ordered AlTe0.5S2.5 (P1); ML-r²SCAN+rVV10, without spin-orbit coupling, over all directions; conduction-band effective mass: 0.96 m_e
K2Zn2(SeO4)3 (P213); ML-r²SCAN; conduction-band effective mass: 0.49 m_e
Li4V(CN)6 (P21/c); ML-r²SCAN; conduction-band effective mass: 3.7 m_e
Sc2SeVO6 (R3); ML-r²SCAN+U; conduction-band effective mass: 5.8 m_e
(C4H4Nb2)(C6H2O2F4) (C2); ML-r²SCAN+rVV10; conduction-band effective mass: 5.7 m_e
Cl8 F4 O3 Te3 (P21); ML-r²SCAN+rVV10; conduction-band effective mass: 2.34 m_e
KAuPaTe3 (Cmcm); ML-r²SCAN+rVV10; conduction-band effective mass: 7.2 m_e
BaSrInB3O8 (Pm); ML-r²SCAN; conduction-band effective mass: 0.58 m_e
In8S13 (I4/m); ML-r²SCAN+rVV10; conduction-band effective mass: 0.30 m_e
C16H14Cl2S4 (P-1); ML-r²SCAN+rVV10; conduction-band effective mass: 3.9 m_e
Li8Ti4O11 (P1); ML-r²SCAN+U; conduction-band effective mass: 3.5 m_e
RbScCuCl6 (rubidium scandium copper chloride) (P21); ML-r²SCAN+U+rVV10; conduction-band effective mass: 17.3 m_e
O9 P2 Pb4 (I41); ML-r²SCAN; conduction-band effective mass: 0.80 m_e
C1 O4 Sr2 (Pnma); ML-r²SCAN; conduction-band effective mass: 0.61 m_e
BaLuMgFeO5 (Pm); ML-r²SCAN+U; conduction-band effective mass: 12.6 m_e
Li2MnF4 (lithium manganese fluoride) (P4122); ML-r²SCAN+U; conduction-band effective mass: 0.64 m_e
Ca2 Ge1 S3 (Immm); ML-r²SCAN; conduction-band effective mass: 0.253 m_e
Li3RuO3 (Cmcm); ML-r²SCAN; conduction-band effective mass: 5.6 m_e
Rb3GaP2 (rubidium gallium phosphide) (Ibam); ML-r²SCAN+rVV10; conduction-band effective mass: 0.235 m_e
RbAlW2O8 (P-3m1); ML-r²SCAN; conduction-band effective mass: 5.7 m_e
Bi4 Mg1 O8 Se1 Ti1 (P1); ML-r²SCAN+rVV10; conduction-band effective mass: 0.47 m_e
Al1 B3 Na4 O20 Te4 (P21/c); ML-r²SCAN; conduction-band effective mass: 0.64 m_e
zinc diarsenide (ZnAs2) (Amm2); ML-r²SCAN; conduction-band effective mass: 0.231 m_e
Rb3Gd2Ti2InF12 (Cmc21); ML-r²SCAN+U; conduction-band effective mass: 8.1 m_e